Sb3InSe6 [R3m] by ML-r2SCAN+SOC → spin splitting Δ_CB 56.3 meV
monoclinic YScPt2Sb2 [Pm] by ML-r2SCAN+SOC → spin splitting Δ_CB 5.7 meV
Na6Be2ZnSe6 [P21] by ML-r2SCAN+SOC → spin splitting Δ_CB 0.0 meV
Ba5P2H8C5O2 [C2/c] by ML-r2SCAN+SOC → spin splitting Δ_CB 0.0 meV
monoclinic RbIn(SeO4)2 [C2/m] by ML-r2SCAN+SOC → spin splitting Δ_CB 0.0 meV
monoclinic RbThTcN4 [P21/m] by ML-r2SCAN+SOC → spin splitting Δ_CB 0.0 meV
trigonal Hg3GeSe2F6 [P-3m1] by ML-r2SCAN+SOC → spin splitting Δ_CB 0.0 meV
monoclinic Sb(SeH)Se [Pc] by ML-r2SCAN+SOC → spin splitting Δ_CB 51.3 meV
triclinic TeO2F2 [P1] by ML-r2SCAN+SOC → spin splitting Δ_CB 0.3 meV
Na3Sc2NpSe6 [C2/m] by ML-r2SCAN+SOC → spin splitting Δ_CB 0.0 meV
rhombohedral C18H48Ge4Ga [R3] by ML-r2SCAN+SOC → spin splitting Δ_CB 0.0 meV
KPaP2 [R-3m] by ML-r2SCAN+SOC → spin splitting Δ_CB 0.0 meV
trigonal RbNa3(SeO3)2 [P-3] by ML-r2SCAN+SOC → spin splitting Δ_CB 0.0 meV
monoclinic Na5H3S5O14 [C2/m] by ML-r2SCAN+SOC → spin splitting Δ_CB 0.0 meV
NaScTeSe [P3m1] by ML-r2SCAN+SOC → spin splitting Δ_CB 0.0 meV
monoclinic Sb11H13ClO [P21] by ML-r2SCAN+SOC → spin splitting Δ_CB 10.1 meV
triclinic C14H11Sb3O2 [P-1] by ML-r2SCAN+SOC → spin splitting Δ_CB 0.0 meV
C14H8AuTiN7 [C2/m] by ML-r2SCAN+SOC → spin splitting Δ_CB 0.0 meV
triclinic C5H12Cl2Br4OZn [P-1] by ML-r2SCAN+SOC → spin splitting Δ_CB 0.0 meV
rhombohedral ZrTa2O7 [R-3m] by ML-r2SCAN+SOC → spin splitting Δ_CB 0.0 meV
monoclinic NaSnBiO3 [P21/m] by ML-r2SCAN+SOC → spin splitting Δ_CB 0.0 meV
tetragonal SrBaF4 [I41/a] by ML-r2SCAN+SOC → spin splitting Δ_CB 0.0 meV
tetragonal Li2BaTa2O7 [I4/mmm] by ML-r2SCAN+SOC → spin splitting Δ_CB 0.0 meV
F36H44 [P-1] by ML-r2SCAN+SOC → spin splitting Δ_CB 0.0 meV
triclinic CsScGeOS2 [P-1] by ML-r2SCAN+SOC → spin splitting Δ_CB 0.0 meV
tetragonal AlTiO3F [P42/m] by ML-r2SCAN+SOC → spin splitting Δ_CB 0.0 meV
monoclinic RbNa2CdH5 [Cm] by ML-r2SCAN+SOC → spin splitting Δ_CB 0.2 meV
hexagonal Be3C2 [P63/mmc] by ML-r2SCAN+SOC → spin splitting Δ_CB 0.0 meV
trigonal Cs2Sc2Ga2O7 [P-3m1] by ML-r2SCAN+SOC → spin splitting Δ_CB 0.0 meV
triclinic N28H36S2 [P-1] by ML-r2SCAN+SOC → spin splitting Δ_CB 0.0 meV
C6H10AgCl [P41] by ML-r2SCAN+SOC → spin splitting Δ_CB 0.1 meV
monoclinic Ra2LaNbO6 [C2/m] by ML-r2SCAN+SOC → spin splitting Δ_CB 0.0 meV